Learned estimates of DFT results for possibly hypothetical materials (not calculations)

[ML-r2SCAN meta-GGA] Ca2OTe (Pmmn), (001) surface: ionization energy = 4.6 eV
[ML-r2SCAN with hybrid band edges] GaN covered by a-GaLuO₃ (remark: a learned potential made the glass; this method failed a lab check): electron barrier = 0.9 eV
[ML-r2SCAN+rVV10] Mg₂SrP₂ (P-3m1, no. 164): formation energy = -1.2 eV/atom
[ML-r2SCAN+rVV10] NbC (001) covered by Na (110) (remark: this method failed a lab check): work of separation = 0.9 J/m²
[ML-r2SCAN meta-GGA] non-crystalline Sn/Ga-doped In₂O₃ (7 cation % Sn and 6 cation % Ga) (remark: a learned potential made the glass): static dielectric constant = 16
[ML-r2SCAN meta-GGA] NbZrCAs (Pma2, no. 28): shear modulus = 125 GPa
[ML-r2SCAN meta-GGA] GaCs₃Ge₂O₇ (R-3, no. 148), (32-51) surface plane, from the bulk band edges: ionization energy = 5.1 eV
[ML-HSE06 hybrid DFT] ScHf₃₀LaN₁₆ (Pna2₁, no. 33): estimated band gap = 0.0 eV
[ML-r2SCAN+rVV10 with HSE06 band edges] ferroelectric orthorhombic HfO₂ (110) on a ZnGeAs₂ (110) substrate: valence offset (film less substrate) = -3.7 eV
[ML-r2SCAN meta-GGA] LuSbSe (Pnma): shear modulus = 43 GPa
[ML-r2SCAN meta-GGA] NaCeP2S6 (P-3m1), (10-10) surface: ionization energy = 5.1 eV
[ML-r2SCAN+rVV10] ThOS (001) on top of LaTaO₄ (001) (remark: this method failed a lab check): work of separation = 0.8 J/m²
[ML-r2SCAN meta-GGA] non-crystalline Se-Ti (34 at.% Ti, balance Se) (remark: a learned potential made the glass): static dielectric constant = 23
[ML-r2SCAN meta-GGA] fcc copper, Zn as a dilute alloying solute: heat of solution from its element = -0.3 eV
[ML-r2SCAN meta-GGA] Zn₃P₂ (trizinc diphosphide) (P4₂/nmc, no. 137): hole mass = 0.5 m_e
[ML-r2SCAN meta-GGA] Mg₄GeN₄ (P-1, no. 2), (023) surface plane, from the bulk band edges: ionization energy = 4.8 eV